compound  theory  remark  electron injection barrier [eV]
CoGa$_3$ deposited on β-Ga$_2$O$_3$ ($\bar{2}$01)  ML-r²SCAN with HSE06 band edges  this method failed a lab check  0.47
ScB$_{12}$ deposited on O-terminated diamond (001)  ML-r²SCAN with HSE06 band edges  this method failed a lab check  3.31
Mo$_5$Si$_3$ deposited on c-BN (110)  ML-r²SCAN with HSE06 band edges  this method failed a lab check  2.96
WGe$_2$ deposited on Si (001), with S segregation  ML-r²SCAN with HSE06 band edges  this method failed a lab check  0.43
Ti$_3$Pd$_5$ deposited on Si (001)  ML-r²SCAN with HSE06 band edges  this method failed a lab check  0.51
VPd3 on AlN(000-1)  ML-r²SCAN with HSE06 band edges  this method failed a lab check  2.80
Ni$_2$In deposited on Cd$_2$SeTe (001)  ML-r²SCAN with HSE06 band edges  this method failed a lab check  0.02
Lu$_5$Si$_3$ deposited on c-BN (110)  ML-r²SCAN with HSE06 band edges  this method failed a lab check  2.78
NiZn deposited on ZnSe (001)  ML-r²SCAN with HSE06 band edges  this method failed a lab check  1.03
Ti2AlC on 4H-SiC(0001)  ML-r²SCAN with HSE06 band edges  this method failed a lab check  0.99
Gd$_3$Si$_5$ deposited on GaN (000$\bar{1}$)  ML-r²SCAN with HSE06 band edges  this method failed a lab check; 4f levels left out  0.26
Ca$_5$Si$_3$ deposited on Ge (001)  ML-r²SCAN with HSE06 band edges  this method failed a lab check  0.45
TiNi2Ga on diamond(110)  ML-r²SCAN with HSE06 band edges  this method failed a lab check  4.31
YIr deposited on 4H-SiC (0001)  ML-r²SCAN with HSE06 band edges  this method failed a lab check  1.34
Zr$_2$Rh deposited on AlSb (001)  ML-r²SCAN with HSE06 band edges  this method failed a lab check  0.86
ZrBi deposited on GaN (0001)  ML-r²SCAN with HSE06 band edges  this method failed a lab check  0.55